Estimates, from a fitted model

Each compound, then its ML-estimated Debye characteristic temperature [K]
Ba6InRu2O12 = 315
NdPtSi2 = 350
DyMn4Fe2Ge6 = 453
Sr4Nb3 = 167
Li0.88Nb3O1.74N2.26 = 445
Re2Sn3B3 = 346
HfSi0.9Ge0.1S = 442
DyMo2SiC = 397
KCoP = 274
CoS1.91Se0.09 = 447
La2Cu7 = 229
CoBi2Te3S = 152
Ge2SiSb2 = 234
Pb0.33Sn0.67Se0.7Te0.3 = 192
SrNi2 = 250
CoGdSn = 275
Ga2Co0.6AgSe3.4 = 218
HoTa0.01P0.99O4 = 505
La16Pt3Si10 = 226
GdOs4Si12 = 477
FePd2Ge = 244
Y3Fe = 231
Re0.9Mo0.1 [No. 194] = 388
Cd1.98Zn0.02GeO4 = 314
Fe3BiAs4O12 = 333
GaBi2 = 127
SCl6 = 154
SrFe4P12 = 654
YV2 = 225
Ba0.02Sr0.98O0.96 = 420
La3Bi4Pd3 = 187
NaCu3Ir4O12 = 400